Crystal, Space group, Theory, Shear modulus [GPa]
LiAlSnP2S, Pca21, ML-DFT (r2SCAN), 27.7
BeZn2N2, C2/m, ML-DFT (r2SCAN), 45.0